{"compound": "Ni5Pd", "space_group": "#189", "method": "ML-r2SCAN", "reflectance (450 nm) [%]": 66.3}
{"compound": "Ti3MnZn4Ga4", "space_group": "#8", "method": "ML-r2SCAN", "reflectance (450 nm) [%]": 49.6}
{"compound": "Zn2Cd2CoCu2Rh", "space_group": "#119", "method": "ML-r2SCAN", "reflectance (450 nm) [%]": 53.3}
{"compound": "Zr2Rh5GaB2", "space_group": "#127", "method": "ML-r2SCAN", "reflectance (450 nm) [%]": 46.8}